SrAuO2(O2) [No. 2], (011) facet by ML-r2SCAN+U -> valence band maximum below the vacuum level 5.97 eV
(010) SrBiAuO4 surface [No. 7] by ML-r2SCAN+rVV10 -> valence band maximum below the vacuum level 5.37 eV
(100) Mn3CO4 surface [No. 63] by ML-r²SCAN -> valence band maximum below the vacuum level 4.22 eV
K2BeF4 [Ama2], (010) surface by ML-r²SCAN -> valence band maximum below the vacuum level 7.44 eV